{"compound": "a-Ge35Sb24Te33S8", "method": "ML-r2SCAN with HSE06's shift", "remark": "a learned potential made the glass; this method failed a lab check", "predicted Tauc bandgap E_g [eV]": 0.38}
{"compound": "(001) Y2HoAl3Se6S3 surface", "space_group": "No. 12", "system": "from the bulk band edges", "method": "ML-HSE06 hybrid DFT", "remark": "4f levels left out", "ionisation energy [eV]": 6.70}